ML-RPBE gives the (111) surface plane of Pd3Fe2 [Cmcm, orthorhombic] a vacuum work function of 4.29 eV.